Learned estimates of DFT results for materials that may not exist

[ML-DFT (r2SCAN)] YNiC2 [Amm2], neutral C vacancy, C-rich: unrelaxed formation energy = 2.27 eV
[ML-DFT (r2SCAN)] Li3TaO4 [C2/c], neutral Li vacancy, Li-rich: unrelaxed formation energy = 5.8 eV
[ML-DFT (r2SCAN)] Cr3Pd12Ga intermetallic [P4/mmm], V_Cr⁰, at the Cr-rich extreme: unrelaxed formation energy = 1.70 eV
[ML-r2SCAN+rVV10] Rb5U2S4ICl8 [Immm], neutral Rb vacancy, Rb-rich: unrelaxed formation energy = 4.06 eV
[ML-DFT (r2SCAN)] strontium digallide [Fd-3m], V_Sr⁰, at the Sr-rich extreme: unrelaxed formation energy = 2.33 eV
[ML-DFT (r2SCAN)] BaInBO3I2 [P63/m], V_O⁰, at the O-rich extreme: unrelaxed formation energy = 5.7 eV
[ML-DFT (r2SCAN)] HfAuZn2 intermetallic [Cmcm], V_Hf⁰, at the Hf-rich extreme: unrelaxed formation energy = 2.59 eV
[ML-DFT (r2SCAN)] Ba3P4Se4S19O6 [Pna21], V_S⁰, at the S-rich extreme: unrelaxed formation energy = 1.36 eV
[ML-DFT (r2SCAN)] NdOS [Cmce], V_O⁰, at the O-rich extreme: unrelaxed formation energy = 6.7 eV
[ML-DFT (r2SCAN)] Te2SO7 [Pmn21], V_O⁰, at the O-rich extreme: unrelaxed formation energy = 3.03 eV
[ML-DFT (r2SCAN)] C6H9ClINO [P21/c], V_C⁰, at the C-rich extreme: unrelaxed formation energy = 6.0 eV
[ML-DFT (r2SCAN)] BaHgF4 [Cmc21], neutral Ba vacancy, Ba-rich: unrelaxed formation energy = 14.1 eV